# Predictions of a model fitted to DFT for possibly hypothetical materials (not simulated directly)

[ML-r2SCAN+U and HSE06] RbCeO2 [Pbca, No. 61]: electronic part of the relative permittivity (ε_el) = 3.4
[ML-HSE06] InSi2P [Cmcm, No. 63], S_P defect (remark: further charges may be stable): (0/1−) CTL above the VBM = 1.1 eV
[ML-r2SCAN+rVV10] amorphous Ag43Ga42Nb15 (remark: a learned potential made the glass): formation energy per atom = 0.1 eV per atom
[ML-r2SCAN+rVV10 with HSE06 band edges] TiS3 monolayer/Sc (0001) (remark: this method failed a lab check): Schottky barrier Φ_n = -0.1 eV
[ML-r2SCAN+rVV10] Cs5KI6 [C2/m, No. 12]: effective mass of holes = 3 mₑ
[ML-r²SCAN] PdPt [Pmma, No. 51], (101) slab: WF = 5.2 eV
[ML-r²SCAN] InZr3N5 [Pbam], temperature: 300: isotopically pure average lattice thermal conductivity at room temperature (r2SCAN, BTE) = 5 W m-1 K-1
[ML-HSE06] HfMg6PbO12 [R-3c]: electronic part of the relative permittivity (ε_el) = 3.7
[ML-HSE06] LiGa3As2S2 [P-4m2], (103) surface, from the bulk band edges: IP = 5.6 eV
[ML-r²SCAN] PbMo3 gate on a-HfO2 (remark: a learned potential made the glass): unrelaxed work of adhesion = 0.6 J/m^2
[ML-DD-RSH-CAM] YIn3O6 [P6/mmm, No. 191], V_O defect (remark: further charges may be stable): (0/1−) CTL above the VBM = 4.4 eV
[ML-r2SCAN and r2SCAN+rVV10] CdZnTeS [R3m]: electronic part of the relative permittivity (ε_el) = 6.7
[ML-r2SCAN with HSE06 band edges] AuSb2–BAs (110) interface (remark: this method failed a lab check): Schottky barrier Φ_n = 1.4 eV
[ML-r²SCAN] Li5Ce3S8 [R-3m], (02-21) surface: surface formation energy = 0.5 J/m^2
[ML-r2SCAN+rVV10 with HSE06 band edges] Al2O3 (0001) (R-3c)/Xe (111) (Fm-3m) junction: ΔE_v (Al2O3 relative to Xe) = 0.8 eV
[ML-r2SCAN+rVV10] film of Sn (100) (I41/amd) on SrZn2As2 (0001) (P-3m1) (remark: this method failed a lab check): work of separation = 0.7 J/m^2